A fitted model's guesses for real and hypothetical materials:

[ML-r2SCAN meta-GGA] ZnCaGe2O6 [C2/c]: stabilisation energy of the electron polaron = 111 meV